Estimates, from a fitted model

# ML-estimated hardness [GPa]; ML-estimated atomic volume [Å³]; ML-estimated bulk modulus K [gigapascals]; ML-estimated thermal expansion coefficient [10⁻⁶/K]; ML-estimated total thermal conductivity [W/(cm K)]
Ge10Y11 | 4.52, 22.7, 90, 12, 0.192
neodymium lutetium oxide (NdLuO3) | 8.0, 14.19, 160, 9, 0.0243
B3W7 [P6_3mc] | 22.0, 12.40, 360, 5.9, 0.320
GdMg2O2 [P-3m1] | 5.9, 13.75, 110, 13, 0.073
Mg2Ru2Ni4B | 6.6, 12.31, 180, 12, 0.147
Ni0.4Fe0.38Al0.02Cr0.2 | 1.93, 11.79, 160, 13, 0.221
CaBr2O6 [Pa-3] | 2.25, 15.35, 32, 33, 0.0204
RuSe1.88S0.12 | 11.5, 17.24, 160, 9, 0.083
SRh3B0.28Ge0.72 | 6.5, 14.10, 190, 10, 0.051
intermetallic PrZn3 | 3.44, 19.75, 68, 17, 0.157
Gd2Se0.3S2.7 | 3.34, 22.9, 79, 12, 0.0139
intermetallic Cr0.2Pt0.8 | 1.94, 14.65, 250, 10, 0.241
strontium magnesium antimonide (Sr2MgSb2) | 2.90, 33.3, 35, 15, 0.0115
Pt1.899Ir0.012Fe1.1Ni0.962Cu0.027 | 2.88, 13.39, 220, 12, 0.436
Hf4Si3Ge | 10.2, 17.22, 150, 9, 0.194
intermetallic Ti5Ga4Hg | 3.99, 16.55, 110, 12, 0.195